Estimates for ideal, clean interfaces

compound & theory & remark & ideal work of separation [J m⁻²] \\
\hline
C2/m Hf2Te(001) on C2/m As2Te3(001) & surrogate r2SCAN+rVV10 & this method failed a lab check: work of separation & 0.87 \\
Fm-3m CaTe(100) on P21/c Ba2Bi2O5(100) & surrogate r2SCAN+rVV10 & - & 0.57 \\
orthorhombic perovskite-structured CaTiO$_3$(100) covered by Ga(010) & surrogate r2SCAN+rVV10 & this method failed a lab check: a work of adhesion's change between two substrates & 0.83 \\
ScGe(001) [Cmcm]/Ti(0001) [P6$_3$/mmc] & surrogate r2SCAN+rVV10 & - & 3.17 \\
P6/mmm LaZn5(0001) on Pm-3m MgAg(110) & surrogate r2SCAN+rVV10 & - & 2.25 \\
Ti(0001) [P6$_3$/mmc]/CuSe$_2$(101) [Pnnm] & surrogate r2SCAN+rVV10 & - & 4.56 \\
Pm-3m Fe4N(110) on C2/c BiO2(100) & surrogate r2SCAN+rVV10 & this method failed a lab check: work of separation & 2.77 \\
PtAl(100) [P2$_1$3]/AuSn(10-11) [P6$_3$/mmc] & surrogate r2SCAN+rVV10 & - & 1.86 \\
Cr$_3$Si(110) [Pm-3n]/Sr$_3$BiN(110) [Pm-3m] & surrogate r2SCAN+rVV10 & this method failed a lab check: work of separation & 2.31 \\
Ni$_3$Si(111) [Pm-3m]/TiSi$_2$(010) [Cmcm] & surrogate r2SCAN+rVV10 & - & 3.8 \\
Pt$_3$Ge$_2$(001) [Pnma]/Pt$_2$Si(100) [I4/mmm] & surrogate r2SCAN+rVV10 & - & 2.34 \\
Cu$_2$WS$_4$(001) [I-42m]/BeTe(100) [F-43m] & surrogate r2SCAN+rVV10 & - & 0.49 \\